At the ML-r²SCAN level, a neutral vacant O site in orthorhombic Cu₂Ga₂O₅ in Cmc2₁, No. 36 (at the O-rich extreme) shows a formation enthalpy of 3.03 eV.

According to ML-r²SCAN+rVV10, amorphous Hf40H60 at 2.229 g/cm³ (remark: a learned potential made the glass) has a Young's modulus of 158 GPa.

According to ML-r²SCAN with HSE06 band edges, As vacancy in IrAsP in P21/c (remark: further charges may be stable) has an ε(-/0) − Ev of 0.71 eV.

According to ML-r²SCAN, Be2InTaN4 in I-42m has a formation energy of -0.82 eV atom⁻¹.

At the ML-evGW0 level, VHg2MoO6 in P21/c shows an estimated band-gap energy of 1.20 eV.

At the ML-r²SCAN+rVV10 level, La(001) on Ni₂Si(100) (Co2Si structure) (remark: this method failed a lab check) shows an interface separation energy of 3.16 J/m².

According to ML-r²SCAN, a neutral vacant N site in monoclinic Cu₈NiPd₃N₈ in P2₁, No. 4 (at the N-rich extreme) has a formation enthalpy of 0.12 eV.

At the ML-rev-vdW-DF2 level, monoclinic CdSbCl in P2₁/m, No. 11 shows a formation energy of -0.56 eV atom⁻¹.

At the ML-HSE06 level, orthorhombic CdCrC₂ in Pmc2₁, No. 26 shows a formation energy of 0.26 eV atom⁻¹.

According to ML-r²SCAN, Cu3Hg3Mg3Al2BTe12 in I-4 has a formation energy of -0.42 eV atom⁻¹.

At the ML-r²SCAN level, tetragonal Hf₂RhSi₂ in P4/mbm, No. 127 shows a modulus of rigidity (G) of 111 GPa.

At the ML-r²SCAN level, a (001)-oriented surface of triclinic Y₅V₂O₁₂ in P-1, No. 2 shows an ionisation energy of 4.04 eV.